A fitted model's guesses for materials that may not exist (not first-principles results):

Within ML-r2SCAN+rVV10 with HSE06 band edges, MgIn$_2$S$_4$(100) [Fd$\bar{3}$m] covered by Mo$_3$Ga(111) [Pm$\bar{3}$n] (remark: this method failed a lab check) is found to have an electron barrier height of 0.40 eV. Fm-3m TiC(100) on I-42m Cu2HgSiTe4(001) was studied in ML-r2SCAN+rVV10 with HSE06 band edges (remark: this method failed a lab check), where its electron barrier height equals 0.39 eV. Ag$_2$ZnSiS$_4$(010) [Pc] covered by MoC(11$\bar{2}$0) [P$\bar{6}$m2] was studied in ML-r2SCAN+rVV10 with HSE06 band edges (remark: this method failed a lab check), where its electron barrier height equals 1.34 eV. Within ML-r2SCAN+rVV10 with HSE06 band edges, AlAsO$_4$(0001) [P3$_1$21] covered by K(110) [Im$\bar{3}$m] (remark: this method failed a lab check) is found to have an electron barrier height of 0.65 eV.